Machine-learning estimates, not calculations

crystal, symmetry, system, method, remark, result
α-Al2O3, -, interstitial N next to interstitial Ni, ML-predicted HSE06, -, E_B (neutral) 2.18 eV
zinc-blende GaAs, -, O at an interstitial site adjacent to a single Li atom replacing Ga, ML-predicted HSE06, -, association energy for Li_Ga(0) + O_i(0) → Li_Ga–O_i(0) 0.86 eV
bulk 2H-WSe2, -, extra H atom between lattice sites paired with a single K interstitial at nearest-neighbour distance, surrogate HSE06, shallow levels aren't counted, ε(+2/+1) referenced to the valence band edge 0.86 eV
4H-SiC, -, Bi_C-Si_C pair, ML-predicted HSE06, shallow levels aren't counted, +3/+2 level below the conduction band minimum 3 eV
wurtzite GaN, -, Y on Ga's site next to Y on Ga's site, surrogate HSE06, -, neutral binding energy -0.11 eV
tetragonal SnO, -, nearest-neighbour pair of a vacant O site and Cl occupying one O site, estimated HSE06, -, binding energy for all-neutral constituents 0.25 eV
hafnon (HfSiO4), -, Lu_Si-Ti_Hf complex, ML-predicted HSE06, -, stabilization energy of the pair in Lu_Si(-1) + Ti_Hf(0) → Lu_Si–Ti_Hf(-1) 0.57 eV
anatase TiO2, -, Ca_Ti-H_i pair, ML-HSE06, shallow levels aren't counted, +2/+1 level below the conduction band minimum 2.95 eV
Ge, -, "-1 state of Si on the Ge site paired with a Ge vacancy, diamond-cubic", ML-predicted r2SCAN, -, hopping barrier for long-range diffusion 1.11 eV
HfZrO4, Pc, "Ga_Zr substitution beside Fe on the Zr site, an ordered alloy", estimated HSE06, -, complex binding energy for total charge -2 -0.04 eV
ZrO2, P42/nmc, "migration of interstitial Al, tetragonal, charge +3", estimated r2SCAN, -, migration barrier 2.14 eV
rutile GeO2, -, extra Mn atom between lattice sites paired with a single Nb atom replacing Ge at nearest-neighbour distance, ML-estimated HSE06, -, pair binding energy at total charge +5 -1.21 eV
Si2N2O, Cmc21, 1NN complex of the Te_N substitutional defect with a vacant N site, ML-HSE06, shallow levels aren't counted, +2/+1 level relative to the VBM 2.05 eV
monoclinic HfO2, -, In in interstitial configuration with charge +1, surrogate r2SCAN, -, migration barrier 2.2 eV
zinc-blende ZnSe, -, Li on Zn's site next to O on Se's site, ML-estimated HSE06, -, binding energy (attraction positive) for Li_Zn(-1) + O_Se(0) → Li_Zn–O_Se(-1) 0.49 eV
Y2O3, -, "Na in interstitial configuration carrying total charge +1, bixbyite", estimated r2SCAN, -, migration barrier 1.33 eV
InGaZnO4, P2/m, "single Hf atom replacing Ga in the first coordination shell of an extra F atom between lattice sites, an ordered alloy", estimated HSE06, -, binding energy associated with Hf_Ga(+1) + F_i(-1) → Hf_Ga–F_i(0) 0.78 eV
beta-Si3N4, -, Mn interstitial with the H interstitial as its nearest neighbour, surrogate HSE06, shallow levels aren't counted, transition level above valence band (0/-1) 4.37 eV
silicon, -, interstitial Cl next to interstitial Mn, ML-predicted HSE06, -, binding energy at E_F = the valence band's top 0.13 eV
rock-salt MgO, -, B_Mg-C_i complex, ML-HSE06, shallow levels aren't counted, +2/+1 thermodynamic level (from VBM) 2.79 eV
"In0.5Ga0.5As, with In and Ga in alternate (001) planes (the real alloy is mostly random)", -, Y on Ga's site next to a vacancy of In, ML-predicted HSE06, shallow levels aren't counted, charge transition level (-1/-2) below the conduction band minimum 0.12 eV
CoSi2, Fm-3m, "arsenic migration by the vacancy mechanism, fluorite-type, on Co's site, paired with a vacancy of Co", surrogate r2SCAN, -, activation energy for migration 2.84 eV
GaSb, -, "interstitial Zr carrying total charge +2, zinc-blende", ML-estimated HSE06, -, activation energy for migration 1.67 eV
α-quartz SiO2, -, interstitial C atom paired with the V_O defect at nearest-neighbour distance, estimated HSE06, shallow levels aren't counted, -1/-2 transition level relative to the CBM (downward) 0.98 eV